Ba₂YMgCu₂Pt₂ (P4/mbm, tetragonal) was studied in ML-r2SCAN, where its K/G equals 2.54.
MoRu₆Al₅ (Immm, orthorhombic) was studied in ML-r2SCAN, where its K/G equals 1.88.